# Values estimated by a neural network for possibly hypothetical materials (not calculations)

When the AlGaN2 (000-1)–HfRh3 interface is calculated with ML-r2SCAN with HSE06 band edges (remark: this method failed a lab check), the ΦBn is 2.02 eV.
When ScB2 on Ge(001) is calculated with ML-r2SCAN with HSE06 band edges (remark: this method failed a lab check), the ΦBn is 0.41 eV.
When the CdZnTe2 (001)–ErH2 interface is calculated with ML-r2SCAN with HSE06 band edges (remark: this method failed a lab check; 4f levels left out), the ΦBn is 0.25 eV.
We ran ML-r2SCAN with HSE06 band edges on the ZnO (0001)–LaZn interface (remark: this method failed a lab check) and found that its ΦBn is -0.52 eV.
We ran ML-r2SCAN with HSE06 band edges on the GaN (000-1)–VPt3 interface (remark: this method failed a lab check) and found that its ΦBn is 1.34 eV.
When the ZnO (000-1)–Mg5Ga2 interface is calculated with ML-r2SCAN with HSE06 band edges (remark: this method failed a lab check), the ΦBn is -0.12 eV.
We ran ML-r2SCAN with HSE06 band edges on the O-terminated diamond (111)–PdGe interface (remark: this method failed a lab check) and found that its ΦBn is 4.11 eV.
When the AlGaN2 (000-1)–RhSn interface is calculated with ML-r2SCAN with HSE06 band edges (remark: this method failed a lab check), the ΦBn is 2.63 eV.
We ran ML-r2SCAN with HSE06 band edges on the 3C-SiC (110)–VRh interface (remark: this method failed a lab check) and found that its ΦBn is 0.61 eV.
We ran ML-r2SCAN with HSE06 band edges on the AlGaN2 (000-1)–Pt3Te4 interface (remark: this method failed a lab check) and found that its ΦBn is 3.17 eV.
When Fe3Pt on 4H-SiC(000-1) is calculated with ML-r2SCAN with HSE06 band edges (remark: this method failed a lab check), the ΦBn is 1.17 eV.
We ran ML-r2SCAN with HSE06 band edges on Pd5B2 on AlGaN2(0001) (remark: this method failed a lab check) and found that its ΦBn is 2.05 eV.
When the AlAs (001)–NbRh interface is calculated with ML-r2SCAN with HSE06 band edges (remark: this method failed a lab check), the ΦBn is 0.84 eV.
We ran ML-r2SCAN with HSE06 band edges on the InAs (110)–YIr2 interface (remark: this method failed a lab check) and found that its ΦBn is -0.53 eV.
When the GaAs (110)–NbSn2 interface is calculated with ML-r2SCAN with HSE06 band edges (remark: this method failed a lab check), the ΦBn is 0.73 eV.
We ran ML-r2SCAN with HSE06 band edges on the c-BN (001)–AuGa interface (remark: this method failed a lab check) and found that its ΦBn is 3.16 eV.
When Er2Pt on 4H-SiC(0001) is calculated with ML-r2SCAN with HSE06 band edges (remark: this method failed a lab check; 4f levels left out), the ΦBn is 1.26 eV.
We ran ML-r2SCAN with HSE06 band edges on the diamond (110)–Ca5Ag3 interface (remark: this method failed a lab check) and found that its ΦBn is 4.01 eV.
We ran ML-r2SCAN with HSE06 band edges on the Si (111)–Co2Si interface (remark: this method failed a lab check) and found that its ΦBn is 0.55 eV.
We ran ML-r2SCAN with HSE06 band edges on the SiGe (110)–Mo5Si3 interface (remark: this method failed a lab check) and found that its ΦBn is 0.67 eV.
When the diamond (110)–ZrTe3 interface is calculated with ML-r2SCAN with HSE06 band edges (remark: this method failed a lab check), the ΦBn is 3.77 eV.
When La2Sb on 6H-SiC(000-1) is calculated with ML-r2SCAN with HSE06 band edges (remark: this method failed a lab check), the ΦBn is 1.95 eV.
We ran ML-r2SCAN with HSE06 band edges on the AlSb (001)–AuCu3 interface (remark: this method failed a lab check) and found that its ΦBn is 0.97 eV.
We ran ML-r2SCAN with HSE06 band edges on the AlP (001)–V3Sb interface (remark: this method failed a lab check) and found that its ΦBn is 0.67 eV.